Estimates for ideal, clean interfaces

Within ML-predicted r²SCAN+rVV10, a VN(100)/PrOCl(001) junction (remark: this method failed a lab check: work of separation) is found to have a work of separation per unit area of 0.49 J m⁻².